Output of a DFT surrogate for possibly hypothetical materials (not simulated directly)

(1 1 1)-oriented tetragonal Ag4GeO4 surface in P42/n, no. 86 / ML-r2SCAN / E_vac − E_VBM 5.94 eV
Zr2Ni2InP in I-42d, (001) surface, from the bulk band edges / ML-HSE06 / E_vac − E_VBM 4.50 eV
SrCaNI in R3m, (10-17) surface, from the bulk band edges / ML-HSE06 / E_vac − E_VBM 4.70 eV
(1 1 0)-oriented monoclinic Ti3Ca2O8 surface in C2/m, no. 12, from the bulk band edges / ML-HSE06 / E_vac − E_VBM 7.19 eV
(1 5 1)-oriented orthorhombic Be12Th3Y6Sr2Si10 surface in Cmmm, no. 65 / ML-r2SCAN / WF 3.44 eV
C22H13ClBr2 in P-1 / ML-r2SCAN+rVV10 / E_f 0.05 eV per atom
crystalline Ti3ScN4/a-ZrO2 interface / ML-r2SCAN (remark: a learned potential made the glass; this method failed a lab check) / gate electrode EWF 3.63 eV
monoclinic InLaS3 in P21/m, no. 11 / ML-r2SCAN+rVV10 / electron effective mass m* 0.70 mₑ
crystalline HfCa/a-HfO2 interface, interfacial oxygen 2 nm⁻² / ML-r2SCAN (remark: a learned potential made the glass) / work of adhesion Wad for rigid separation 3.62 J m-2
Sn/Si1−xGex (x = 0.96875) heterojunction, strained to GaAs (001) / ML-HSE06 with spin–orbit coupling (remark: this method failed a lab check) / band offset CBM(second layer) − CBM(first layer) 0.03 eV
monoclinic Y4Mn9O24 in Cm, no. 8 / ML-HSE06 / estimated band gap 3.06 eV
monoclinic NbLi3O3 in P21/c, no. 14 / ML-r2SCAN / modulus of elasticity in shear 76 GPa
monoclinic ZrO2 in P21/c, no. 14, Au interstitial / an ML model of the study of a defect (r2SCAN, against HSE06's band edges) (remark: further charges may be stable) / defect formation energy at mid-gap under the most favorable growth conditions 5.18 eV
triclinic TaMn2Se4 in P-1, no. 2 / ML-r2SCAN / bulk resistivity at room temperature 168 μΩ cm
rhombohedral Nb2MnLi2O5 in R3m, no. 160 / ML-HSE06 / high-frequency relative permittivity 6.43
(1 0 0)-oriented monoclinic Be2RaH6 surface in C2/c, no. 15 / ML-r2SCAN / γ_surf 0.31 J m-2